Estimates, from a fitted model

ML-estimated Debye temperature Θ_D [kelvin]:
Lu$_{4}$InPd: 190
NaNb$_{4}$Cu$_{3}$O$_{12}$: 480
Lu$_{0.75}$Sc$_{0.25}$FeO$_{3}$: 480
LuMg$_{3}$F$_{9}$: 490
GdCu0.4In1.6: 230
EuI$_{3}$: 120
RbLiZrTe3: 160
CMo$_{6}$Rh$_{6}$: 440